ML estimates for known or invented materials (not calculations).

| Formula | Space group | Method | Formation energy from the elements [eV/atom] |
|---|---|---|---|
| V6La7Se7 | P4/mmm | ML-r2SCAN+D4 | -1.4 |
| Bi2AsTe2SI3 | P3m1 | ML-r2SCAN+D4 | -0.3 |
| C6H13O3P | P2_1/m | ML-r2SCAN+rVV10 | -0.5 |
| Cs3AgSn4 | Pmmn | ML-r2SCAN+rVV10 | -0.3 |